Approximate values from a learned model for real and hypothetical materials.

* Sr3Sb2O8 in Pc: ML-HSE06 hybrid DFT average volume per atom 14.8 A^3/atom
* Sn2IrO2(BO3) in P21/c: ML-HSE06 hybrid DFT average volume per atom 14.1 A^3/atom